Machine-learning estimates, not calculations

film of TiAl (110) [P4/mmm] on LuMg (110) [Pm-3m] | surrogate r2SCAN+rVV10 | work of separation 2.39 J/m²
P4/mmm FePt(001) on Pca21 ZrO2(100) | surrogate r2SCAN+rVV10 (remark: this method failed a lab check: work of separation) | work of separation 2.09 J/m²